Approximate values: calculated results with some random noise added.

Here the φ<sub>Bn</sub> for Ta5Si3 on ZnO(000-1) (remark: this method failed its lab check) is given by approximate r2SCAN with HSE06 band edges as about -0.19 eV.
[approximate r2SCAN with HSE06 band edges] The φ<sub>Bn</sub> for the Si(110)–Cr interface is about 0.64 eV.
When 1L HfS<sub>2</sub> contacted by Re(10-10) (remark: the sheet didn't stay whole; this method failed a lab check: a barrier's change between two contacts, against spectra) is treated with approximate r2SCAN+rVV10 with HSE06 band edges, the φ<sub>Bn</sub> is about 0.36 eV.
With the approximate r2SCAN+rVV10 with HSE06 band edges functional, the φ<sub>Bn</sub> for Ni(111) on a zircon-structured ScPO<sub>4</sub>(100) substrate works out to about 2.2 eV.
